Machine-learning estimates for materials that may not exist (not simulated directly):

With ML-r2SCAN+rVV10, we obtain for Zr3Sc4Cu3Bi2 (I4mm) a shear modulus of 41 GPa. With ML-r2SCAN+rVV10 with HSE06 band edges, we obtain for NiAl(110)/YOF(0001) an electron barrier of 2.8 eV. Calculations on WNi4 on ZnSe(110) with ML-r2SCAN with HSE06 band edges (remark: this method failed a lab check) yield an electron barrier of 0.9 eV. With ML-DFT (r2SCAN), we obtain for OsRe in contact with a-SiO2 (remark: a learned potential made the glass; this method failed a lab check) an effective work function of 4.4 eV. Calculations on amorphous 74.2SiO2–13.2Y2O3–12.6B2O3 (mol%) with ML-DFT (r2SCAN) (remark: a learned potential made the glass) yield a static dielectric constant of 6.3. With ML-DFT (r2SCAN), we obtain for Pd3K2O4 (Fmmm) a mean lattice thermal conductivity with one isotope of each element at 300 K by the Boltzmann equation in r2SCAN of 6 W/(m K). With ML-DFT (r2SCAN), we obtain for Ti4SrN (C2/c) a plasma frequency of 1.9 eV. Calculations on an Ag4Cu3Al8LiS16(010) slab (Pc) with ML-DFT (r2SCAN) yield a surface energy of 0.5 J/m². Calculations on KLi4Ca4(AsO4)4F (P1) with ML-hybrid DFT (HSE06) yield a predicted band gap of 6.1 eV. With ML-DFT (r2SCAN), we obtain for CoInAsTe (R3m) (remark: without LO-TO splitting) a top optical phonon of 240 cm⁻¹. With ML-DFT (r2SCAN), we obtain for the (010) surface of Ta2AlV3Ga9Rh21 (Amm2) a surface energy of 2.1 J/m². Calculations on K on Ba's site in Ba2CaWO6 (R-3) with ML-r2SCAN with HSE06 band edges (remark: further charges may be stable) yield a transition level above valence band (0/-1) of 1.0 eV. Calculations on the (100) surface of RbMoSbO6 (Imma) (from the bulk band edges) with ML-DFT (r2SCAN) yield an ionization potential of 6.9 eV. Calculations on ZrZnCa2Te5 (Cmc2_1) with ML-DFT (r2SCAN) (remark: without LO-TO splitting) yield a top optical phonon of 235 cm⁻¹. With ML-DFT (r2SCAN), we obtain for Ru and Au on each other's sites in La5Ru2Au (I4/mcm) (charge: 0) an energy to exchange two nearby atoms of 0.3 eV. With ML-r2SCAN+D3, we obtain for amorphous As6Se4Si3S87 (remark: a learned potential made the glass) a formation energy of 0.0 eV/atom. Calculations on Sn4As6P (P312) with ML-r2SCAN+rVV10 yield a plasma frequency of 2.7 eV. Calculations on GdNbO4(010) (C2/c) with a La2Hf2O7(110) (Fd-3m) overlayer, lattice match 2 with ML-r2SCAN+rVV10 with HSE06 band edges (remark: 4f levels left out) yield a valence offset (film less substrate) of 0.8 eV. Calculations on a SnCdP2(102) slab (I-42d) with ML-RPBE yield an adsorption energy of S by RPBE of -0.1 eV. With ML-r2SCAN+rVV10, we obtain for a Sn4TlGe2Se5S2(111) slab (Cmmm) a surface energy of 0.3 J/m². With ML-DFT (r2SCAN), we obtain for a Ba3Ti2(103) slab (I4/mmm) a work function of 2.4 eV. With ML-r2SCAN with HSE06 band edges, we obtain for F on the O site in SnZn2O4 (Imma) (remark: further charges may be stable) a transition level above valence band (+1/0) of 2.8 eV. With ML-DFT (r2SCAN), we obtain for largely disordered HfCu in contact with a-HfO2 (remark: a learned potential made the glass; this method failed a lab check) an effective work function of 3.6 eV. Calculations on an interstitial Li atom in In4HgAs4Se (R3m) with ML-r2SCAN+rVV10 with HSE06 band edges (remark: further charges may be stable) yield a transition level above valence band (+1/0) of 0.3 eV.